A fitted model's guesses for materials that may not exist (not simulated directly)

At the ML-r²SCAN level, LuBeAsTe (space group P3m1) shows a CBM effective mass of 0.44 m_e.
According to ML-HSE06 with spin-orbit coupling where it matters, over all directions, CdTe₄Pb₇O₂₀ (space group P1) (carriers: electrons) has a CBM effective mass of 0.85 m_e.
According to ML-r²SCAN, Sm8Si4Se3SO16 (space group Cc) has a CBM effective mass of 2.58 m_e.
At the ML-r2SCAN+rVV10 level, K₃NpS₈ (space group I4̄2m) shows a CBM effective mass of 12.1 m_e.